Surrogate-model predictions

ML-r²SCAN+rVV10 gives SrHg(110) on Ho(0001) a separation work of 1.74 J m-2.

ML-r²SCAN+rVV10 gives YbHg(100) on BaSrTi2O6(110) [perovskite (100)] (remark: this method failed a lab check: work of separation) a separation work of 2.68 J m-2.

ML-r²SCAN+rVV10 predicts that Rb2PtS2(011) on RbIO3(11-20) has a separation work of 0.53 J m-2.

ML-r²SCAN+rVV10 predicts that CaBr2(100) on BaSiF6(11-20) has a separation work of 0.39 J m-2.

ML-r²SCAN+rVV10 predicts that CuAu3(100) on AlInAs2(001) [zincblende (100)] (remark: this method failed a lab check: work of separation) has a separation work of 1.72 J m-2.

ML-r²SCAN+rVV10 predicts that ZrRh3(100) on HfB2(0001) has a separation work of 6.45 J m-2.

ML-r²SCAN+rVV10 gives PaIr3(111) on Ti2AlN(0001) a separation work of 5.82 J m-2.

ML-r²SCAN+rVV10 predicts that Rh(100) on Zr2Se(100) has a separation work of 3.92 J m-2.

ML-r²SCAN+rVV10 gives ZrTe(10-10) on AgScO2(0001) (remark: this method failed a lab check: work of separation) a separation work of 1.08 J m-2.

ML-r²SCAN+rVV10 predicts that Ti2C(110) on Ti3AlN(110) has a separation work of 4.81 J m-2.

ML-r²SCAN+rVV10 gives Bi2Ru2O7(111) on Sb2TeSe2(0001) (remark: this method failed a lab check: work of separation) a separation work of 0.5 J m-2.

ML-r²SCAN+rVV10 predicts that PdTe2(0001) on InP(111)B (remark: this method failed a lab check: work of separation) has a separation work of 0.65 J m-2.

ML-r²SCAN+rVV10 gives fcc Co(110) on Si2N2O(110) (remark: this method failed a lab check: work of separation) a separation work of 1.99 J m-2.

ML-r²SCAN+rVV10 gives HoTe(100) on La2O2Te(103) (remark: this method failed a lab check: work of separation) a separation work of 0.97 J m-2.

ML-r²SCAN+rVV10 gives F-43m YNiSb(110) on Pm-3m KZnF3(100) a separation work of 1.45 J m-2.

ML-r²SCAN+rVV10 predicts that Al(100) on CuSe2(101) has a separation work of 1.64 J m-2.